Calculated results with some random noise added

Q: What does approximate HSE06 give for Ga substituting for Al directly beside a single C atom replacing O in alpha-Al2O3 (space group R-3c) (remark: C_O–Ga_Al(+6) may not be converged; C_O–Ga_Al(+4) may not be converged)?
A: The +6/+4 charge-state transition energy above the VBM is 1.06 eV.

Q: What does approximate HSE06 give for one La atom in place of a host Hf atom and the F-on-O substitution on neighbouring sites in monoclinic HfO2 (remark: the host may rearrange around F_O–La_Hf(+2))?
A: The +2/+1 level, VBM-referenced is -0.62 eV.